La5GaSnPd5 (No. 166) by ML-r²SCAN → L* (CIELAB colour) 74.8
HfZrNi6 (No. 194) by ML-r²SCAN → L* (CIELAB colour) 82.8
Pr5Sn3 (No. 193) by ML-r²SCAN → L* (CIELAB colour) 74.4
Pa4NpO10 (No. 166) by ML-r²SCAN → L* (CIELAB colour) 41.3
Ca6Zr6Al3Zn12Ag9Au2 (No. 187) by ML-r²SCAN → L* (CIELAB colour) 80.6
ScV2Ru5B2 (No. 65) by ML-r²SCAN → L* (CIELAB colour) 82.5
Ba2MgZn3 (No. 65) by ML-r²SCAN → L* (CIELAB colour) 83.5
Np2SiBi5 (No. 65) by ML-r²SCAN+rVV10 → L* (CIELAB colour) 82.9
Sc6Ru5Sn (No. 71) by ML-r²SCAN → L* (CIELAB colour) 71.8
La2Ni12P7 (No. 174) by ML-r²SCAN → L* (CIELAB colour) 73.4
Nb5GaIn3 (P63/mcm) by ML-r²SCAN → L* (CIELAB colour) 77.0
LiCaZnPt4Au (No. 160) by ML-r²SCAN → L* (CIELAB colour) 81.0
NbRuGa (Amm2) by ML-r²SCAN → L* (CIELAB colour) 80.5
Ni2ZnGa (No. 156) by ML-r²SCAN → L* (CIELAB colour) 75.8
InNi9Si2 (No. 123) by ML-r²SCAN → L* (CIELAB colour) 85.0
Y12Co6Au (Im-3) by ML-r²SCAN → L* (CIELAB colour) 78.6
NdNi2O4 (No. 88) by ML-r²SCAN → L* (CIELAB colour) 48.4
Y2Au5Al3 (No. 72) by ML-r²SCAN → L* (CIELAB colour) 80.8
LuNpS2 (No. 166) by ML-r²SCAN → L* (CIELAB colour) 76.1
Ca2MgAg3Ga4 (No. 115) by ML-r²SCAN → L* (CIELAB colour) 87.0
Cu2Sr (No. 62) by ML-r²SCAN → L* (CIELAB colour) 80.7
Sc8In3GaSnAu3 (No. 123) by ML-r²SCAN → L* (CIELAB colour) 75.8
SrRhGa6 (No. 123) by ML-r²SCAN → L* (CIELAB colour) 79.3
FeTiMoZn (Cmmm) by ML-r²SCAN → L* (CIELAB colour) 80.2